Estimates, from a fitted model

Columns: ML-estimated c-axis lattice constant [Angstrom]; ML-estimated total thermal conductivity [W m⁻¹ K⁻¹]; ML-estimated formation enthalpy [eV/atom]; ML-estimated average atomic volume [Å³]
Sm4Mn3Ge3O15 (P63/m) is 6.38 3.02 -2.83 12.79
Pb$_{0.32}$Ba$_{0.08}$Ca$_{0.3}$Sr$_{0.3}$MoO$_4$ (I4$_1$/a) is 13.57 1.97 -2.37 14.33
Ca3Pd2Cu2P4 (P-3m1) is 9.88 20.7 -0.88 17.82
Sc$_3$Si$_2$ (P$\bar{3}$m1) is 5.33 4.22 -0.92 19.40
Gd$_{0.3}$Y$_{0.7}$AlPt (P$\bar{6}$2m) is 4.657 12.5 -1.13 19.47
LaCdO$_5$ (P4/mmm) is 8.50 1.92 -1.74 14.00
YbTc$_2$ (P6$_3$/mmc) is 7.60 14.1 -0.14 17.94
CaKP (P4/nmm) is 8.08 2.75 -0.97 30.4
Yb$_3$Ni$_4$ (I4/mmm) is 6.89 15.7 -0.37 17.24
Zr$_6$NiAs$_{0.6}$Bi$_{1.4}$ (P$\bar{6}$2m) is 3.758 10.4 -0.61 21.2
Cu$_{2.03}$Ag$_{0.04}$Zn$_{1.06}$Ge$_{0.86}$Si$_{0.1}$Se$_4$ (I$\bar{4}$) is 10.97 2.26 -0.45 21.7
SrMg$_{1.54}$Ge$_{0.46}$ (P4/nmm) is 12.59 1.16 -0.32 29.6
CaCo$_4$Ge (P6/mmm) is 4.307 13.7 -0.23 14.21
TbScSi (I4/mmm) is 12.34 6.8 -0.78 22.7
As$_{0.15}$CNb$_2$S$_{0.85}$ (P6$_3$/mmc) is 12.47 16.7 -0.90 13.79
NaTe (I4/mcm) is 9.07 0.95 -0.80 31.7
SmAg3Pd2 (#191) is 4.259 46.9 -0.40 18.56
Mn$_2$FeWSe$_6$ (R3) is 13.02 1.48 -0.55 21.7
SmSb2O4Br (P4212) is 8.91 1.74 -2.18 17.11
PTe$_5$Sb$_3$ (P6$_3$/mcm) is 26.40 0.68 -0.09 30.5
NdCoSb (P4/nmm) is 7.79 2.35 -0.77 22.0
Hf$_6$K$_2$S$_6$ (P6$_3$/m) is 6.48 9.1 -1.52 21.0
GdB$_2$Ir$_3$ (P6/mmm) is 3.402 16.7 -0.66 13.36
Sc3Nb2Rh5 (P4/mbm) is 5.50 26.1 -0.71 16.27
BaMnCCl2O3 (P63/m) is 10.53 1.63 -2.20 17.17
La$_{0.98}$Pr$_{0.02}$Br$_{2.25}$I$_{0.75}$ (P6$_3$/m) is 5.53 0.72 -2.23 33.0
Eu$_8$C$_4$N$_7$Cl$_9$ (P3m1) is 9.57 2.12 -1.78 21.2
PrSi$_2$Fe$_3$ (P6/mmm) is 4.974 4.60 -0.48 15.13
Ag$_{0.65}$Sb$_{0.0225}$Bi$_{0.4275}$I$_2$ (R$\bar{3}$m) is 24.48 0.264 -0.36 37.3
MnO2F4 (I41/amd) is 10.01 1.91 -1.53 12.92
BaEuMnCuO5 (P4/mmm) is 8.35 3.02 -2.43 12.78
Nb$_{2.95}$V$_{0.05}$FeS$_6$ (P6$_3$22) is 12.04 3.14 -1.17 17.32